Compound & Space group & System & Method & Remark & Result \\
\hline
W2B(001) contact to YPtSb(110) & - & - & ML-r2SCAN+rVV10 with HSE06 band edges & this method failed a lab check & Φ_Bn 0.6 eV \\
Ga3O3(AsO4) & R3m & Cr on Ga's site & ML-HSE06 & further charges may be stable & (0/-) level relative to the valence band maximum 4.6 eV \\